Approximate values from a learned model for real and hypothetical materials

Calculations on V₇LaPt₂ (space group C2/m, monoclinic) with ML-r²SCAN yield a shear modulus of 61 GPa.
Calculations on FeSi₂SnGe₃ (space group Pnma, orthorhombic) with ML-r²SCAN yield a shear modulus of 55 GPa.
Calculations on Ta₂Cu₅ReAu₆ (space group Cmmm, orthorhombic) with ML-r²SCAN yield a shear modulus of 47 GPa.
Calculations on Ti₆Ga₃Al (space group P2₁/m, monoclinic) with ML-r²SCAN yield a shear modulus of 65 GPa.